VC10O6N3H8 (space group C2) by ML-r²SCAN+rVV10 -> hole mass 7.2 m_e
BaCa₂Cd₂P₂Se₂ (space group R3̄m) by ML-r²SCAN -> electronic permittivity by r2SCAN 7.12
Hg2MoO4 (space group P21/c) by ML-r²SCAN+rVV10 -> mean electron mass 0.86 electron masses
AuSc₅Sr₄ (space group P4/mmm) by ML-r²SCAN -> estimated band gap 0.00 eV
ZnZrO₃/GaN heterojunction by ML-r²SCAN with hybrid band edges (remark: a learned potential made the glass; this method failed a lab check) -> electron barrier 0.98 eV
Ge₀.₂₈As₀.₁₉Se₀.₅₃ glass by ML-r²SCAN+rVV10 (remark: a learned potential made the glass) -> formation energy -0.12 eV/atom
Fe₂O₇Zr₂ (space group C2/m) by ML-r²SCAN (remark: without LO-TO splitting) -> top optical phonon 864 cm⁻¹
Ag₆Al₅Ga (space group C2/m) by ML-r²SCAN -> shear modulus 29.1 GPa
ordered CaTa₀.₇₅Nb₀.₂₅N₂ (space group P6̄2m) by ML-HSE -> estimated band gap 0.00 eV
hexagonal AlN(101̄0) grown on half-Heusler LiAlGe(100) by ML-r²SCAN+rVV10 with HSE06 band edges -> valence offset (film less substrate) -3.35 eV
K3RbHf2Te6 (space group Aea2) by ML-r²SCAN+rVV10 -> bulk modulus 22.1 GPa
ZnSiP2 (space group I-42d), P on Zn's site by ML-HSE (remark: further charges may be stable) -> transition level above valence band (+1/0) 1.38 eV
AlCu₃Y₂ (space group R3̄m), (202̄5) facet by ML-r²SCAN+rVV10 -> surface energy 1.56 J/m²
Ti2PdN3 (space group P-4m2), (113) surface by ML-GGA-PBEsol -> work function 4.36 eV
1L MoSi₂N₄/Td-MoTe₂ by ML-r²SCAN+rVV10 with HSE06 band edges (remark: this method failed a lab check) -> electron barrier 1.03 eV
VPt₂ deposited on 4H-SiC(0001̄) by ML-r²SCAN -> interface energy 1.09 J/m²
Ag(001) on an Al-terminated γ-LiAlO2-type LiAlO₂(101) substrate by ML-r²SCAN+rVV10 with HSE06 band edges -> electron barrier 3.25 eV
ZrO₂ with a crystalline CuMo metal gate, with 7 O/nm² at the interface by ML-r²SCAN (remark: a learned potential made the glass) -> unrelaxed work of separation 2.67 J/m²
I41/a SrWO4(112) on P21/c La2SiO5(10-1) by ML-r²SCAN+rVV10 (remark: this method failed a lab check) -> work of separation 1.15 J/m²
Ba₄Ca₅Sb₄Y (space group P2/m) by ML-r²SCAN -> energy of formation -0.89 eV per atom
Ni(111) on a CuAl2-type Ta₂B(101) substrate by ML-r²SCAN+rVV10 (remark: this method failed a lab check) -> work of separation 4.84 J/m²
B₂Ir₃ (space group P4̄m2), (100) facet by ML-r²SCAN -> surface energy 2.13 J/m²
pseudobrookite-type Ga₂O₅Ti by ML-r²SCAN, quasi-harmonic to first order -> mean linear thermal expansion at 300 K by r2SCAN 7.8 10⁻⁶/K
B₂CsNbO₆ (space group Pmn2₁), (110) facet, from the bulk band edges by ML-HSE -> ionization potential 6.99 eV